compound  space group  system  method  defect formation energy [eV]
olivine-type SmNaGeO4  -  neutral vacancy on the O sublattice (V(O)), O-rich  ML-r2SCAN  4.0
IrBa4O6  #167  neutral vacancy on the O sublattice (V(O)), O-rich  ML-r2SCAN  4.0
Au3CuLa2Ba  #8  neutral vacancy on the Cu sublattice (V(Cu)), Cu-rich  ML-r2SCAN  0.3
La3Co6GeN2  #5  neutral vacancy on the N sublattice (V(N)), N-rich  ML-r2SCAN  2.3
AlCa2S  #63  neutral vacancy on the S sublattice (V(S)), S-rich  ML-r2SCAN  5.0
Ag2Ru  #125  neutral vacancy on the Ru sublattice (V(Ru)), Ru-rich  ML-r2SCAN  1.5
Bi2BaS4  #15  neutral vacancy on the S sublattice (V(S)), S-rich  ML-HSE06+D3  1.9
Ca2BeN2  I4/mmm  neutral N vacancy, N-rich  ML-r2SCAN  3.4
K2Mo3S13  P31m  neutral K vacancy, K-rich  ML-r2SCAN+rVV10  3.5
Ca2IrGe  P21/m  neutral Ca vacancy, Ca-rich  ML-r2SCAN  2.5
PbHfO4  P2/c  neutral O vacancy, O-rich  ML-r2SCAN  2.4
Ni3Cu2S4  #2  neutral vacancy on the S sublattice (V(S)), S-rich  ML-r2SCAN  2.1
Mn3SnPbO8  Pnma  neutral O vacancy, O-rich  ML-r2SCAN  2.6
O6Ge5  R-3c  neutral O vacancy, O-rich  ML-r2SCAN  4.0
Ru4Bi3YO14  #166  neutral vacancy on the O sublattice (V(O)), O-rich  ML-r2SCAN  2.9
Hf4O5  I4/m  neutral Hf vacancy, Hf-rich  ML-r2SCAN+U  1.0
Co5O3Ge2  #166  neutral vacancy on the Co sublattice (V(Co)), Co-rich  ML-r2SCAN  -0.3
SnCdCuAgTe4  #82  neutral vacancy on the Cu sublattice (V(Cu)), Cu-rich  ML-r2SCAN  0.3
Ni47Mn16B  #139  neutral vacancy on the Mn sublattice (V(Mn)), Mn-rich  ML-r2SCAN  2.4
ReVFeSr3O9  #186  neutral vacancy on the O sublattice (v(O)), O-rich  ML-r2SCAN  4.2
AuGaS2  I-42d  neutral S vacancy, S-rich  ML-r2SCAN  1.8
Ag3Ge6ZnAl2Te12  #121  neutral vacancy on the Ge sublattice (V(Ge)), Ge-rich  ML-r2SCAN  0.3
Hg2AgTlS4  #31  neutral vacancy on the Ag sublattice (V(Ag)), Ag-rich  ML-r2SCAN+rVV10  1.2
Th3Rh5As2  P4/mbm  neutral Th vacancy, Th-rich  ML-r2SCAN  3.8
lithium triniobate (LiNb3O8)  #15  neutral vacancy on the Li sublattice (V(Li)), Li-rich  ML-r2SCAN  5.9
Al2RuRh  #225  neutral vacancy on the Rh sublattice (V(Rh)), Rh-rich  ML-r2SCAN  2.9
PtNiB2  #11  neutral vacancy on the Ni sublattice (V(Ni)), Ni-rich  ML-r2SCAN  1.4
CaAg5  P6/mmm  neutral Ca vacancy, Ca-rich  ML-r2SCAN  2.5
Y4CO3  #221  neutral vacancy on the C sublattice (V(C)), C-rich  ML-r2SCAN+U  2.5
LiAg3Ta4S12  R3c  neutral S vacancy, S-rich  ML-r2SCAN  1.4
Pd6Ag2Ge3  #70  neutral vacancy on the Ag sublattice (V(Ag)), Ag-rich  ML-r2SCAN  0.5
Al2CS  #26  neutral vacancy on the Al sublattice (V(Al)), Al-rich  ML-r2SCAN+rVV10  5.5